a-Al-Mg-Y-O (cation ratio Al:Mg:Y = 66:32:2) by ML-r²SCAN with HSE06's shift (remark: a learned potential made the glass; this method failed a lab check) => estimated Tauc gap 5.16 eV